BaY3Si2 (space group P6/mmm)
functional: ML-DFT (r2SCAN)
bulk over shear modulus: 1.48

SrThO3 (space group P21/m)
functional: ML-DFT (r2SCAN)
bulk over shear modulus: 2.42

Mg5Zr10Si16Tc3W3 (space group C2)
functional: ML-DFT (r2SCAN)
bulk over shear modulus: 1.55

W2PtGe3 (space group P4/mmm)
functional: ML-DFT (r2SCAN)
bulk over shear modulus: 2.60

Zr6Al2N (space group Fm-3m)
functional: ML-DFT (r2SCAN)
bulk over shear modulus: 3.30

Tm2La2Al (space group Immm)
functional: ML-DFT (r2SCAN)
bulk over shear modulus: 1.65

Tm(TeO3)Cl (space group Pnma)
functional: ML-DFT (r2SCAN)
bulk over shear modulus: 1.98

LiZrTe2 (space group P-3m1)
functional: ML-DFT (r2SCAN)
bulk over shear modulus: 1.50